# ML estimates (not simulated directly)

C8H13ClN4O3 (C2) was studied in ML-r2SCAN+rVV10, where its mean electron effective mass equals 7.5 electron masses.
CsRb2Mg2Cl7 (I4/m) was studied in ML-r2SCAN+rVV10, where its mean electron effective mass equals 0.42 electron masses.
Sr5Be6ZnAs8 (C2) was studied in ML-r2SCAN+rVV10, where its mean electron effective mass equals 0.52 electron masses.
Bi2Se2ICl (P3m1) was studied in ML-r2SCAN+rVV10, where its mean electron effective mass equals 0.31 electron masses.
YScFeSnO6 (P21/c) was studied in ML-r2SCAN+U, where its mean electron effective mass equals 0.55 electron masses.
C10H10N2O2 (F23) was studied in ML-r2SCAN, where its mean electron effective mass equals 5.2 electron masses.
Within ML-r2SCAN, Sr6Y2Al4O15 (C2) is found to have a mean electron effective mass of 0.46 electron masses.
Within ML-r2SCAN+rVV10, BaLaAg3Te2SeS5 (P21/m) is found to have a mean electron effective mass of 0.41 electron masses.
Cs2KCd3Co3Cl15 (C2/c) was studied in ML-r2SCAN+U+rVV10, where its mean electron effective mass equals 25.4 electron masses.
Within ML-r2SCAN, Na3Y2ScS6 (C2/m) is found to have a mean electron effective mass of 0.67 electron masses.
Within ML-r2SCAN+rVV10, NbO2(IO3) (Cc) is found to have a mean electron effective mass of 1.21 electron masses.
TiGeSe4 (Cmc21) was studied in ML-r2SCAN+rVV10, where its mean electron effective mass equals 0.74 electron masses.
C15H6CuN7S (Pmn21) was studied in ML-r2SCAN+rVV10, where its mean electron effective mass equals 3.7 electron masses.
Within ML-r2SCAN+U, Na3Cr3TaO8 (C2) is found to have a mean electron effective mass of 3.7 electron masses.
Within ML-r2SCAN+rVV10, C13H9CoN5O5 (C2/c) is found to have a mean electron effective mass of 9.0 electron masses.
TlMoO2(PO4) (Fddd) was studied in ML-HSE06 with spin-orbit coupling where it matters, over all directions, where its mean electron effective mass equals 3.1 electron masses.